Properties predicted by machine learning for possibly hypothetical materials.

SnO2-ended BaSnO3(001)–Pb(111) interface by ML-r²SCAN+rVV10 with HSE06 band edges → n-type Schottky barrier -0.12 eV
Y2Si2O7(111)–Pt(111) interface by ML-r²SCAN+rVV10 with HSE06 band edges → n-type Schottky barrier 3.35 eV
AlN(11−20)–Cu3Au(111) interface by ML-r²SCAN+rVV10 with HSE06 band edges → n-type Schottky barrier 3.10 eV
Cu(001) on SrF2(110) (fluorite structure) by ML-r²SCAN+rVV10 with HSE06 band edges → n-type Schottky barrier 3.85 eV
BaWO4(101)–Pt3Sn(111) interface by ML-r²SCAN+rVV10 with HSE06 band edges → n-type Schottky barrier 3.13 eV
SnO2(100)–Re(0001) interface by ML-r²SCAN+rVV10 with HSE06 band edges → n-type Schottky barrier -0.19 eV
LaOBr(001)–Ce(111) interface by ML-r²SCAN+rVV10 with HSE06 band edges → n-type Schottky barrier 0.77 eV
ZnO(10−10)–Rh(001) interface by ML-r²SCAN+rVV10 with HSE06 band edges → n-type Schottky barrier 0.44 eV